Values estimated by a neural network for materials that may not exist (not first-principles results):

ML-r²SCAN run on Ag3Ga10AlMg (R-3) finished: predicted bandgap energy = 0.0 eV
ML-r²SCAN run on LaAuO4Si2 (Cmmm) finished: predicted bandgap energy = 1.2 eV